| compound | space group | method | hole mass [m₀] |
|---|---|---|---|
| SrMo2O7 | P-1 | ML-r2SCAN | 10 |
| TaCrCu6BiO9 | Cmm2 | ML-r2SCAN+U | 4 |
| BaSO4 | I4_1/a, #88 | ML-r2SCAN | 7 |
| K2MgAuAs | P63/mmc | ML-r2SCAN | 1.2 |
| Cs5Br4Cl | Immm, #71 | ML-r2SCAN+rVV10 | 3 |
| Zn4AsPI2 | I-4, #82 | ML-r2SCAN+rVV10 | 0.6 |
| Bi3Ag15TlRb3F16 | F222, #22 | ML-r2SCAN | 1.0 |
| TiAl2Ca3Ge3O13F2 | P-1, #2 | ML-r2SCAN | 5 |
| Se13H11LiHfO4 | Cc, #9 | ML-r2SCAN+rVV10 | 5 |
| Ag2AsRh3SeS4 | P-3m1, #164 | ML-r2SCAN | 1.0 |
| B3S3F3 | P6_3/m, #176 | ML-r2SCAN | 1.7 |
| MnCrP2O8 | P1, #1 | ML-r2SCAN+U | 6 |